Surrogate-model predictions

Compound  Case  Method  Remark  Transition level for +3/+2 relative to the VBM [eV]
monoclinic HfO2  Cu_i-Li_i complex  ML-estimated HSE06  shallow levels aren't counted  2.11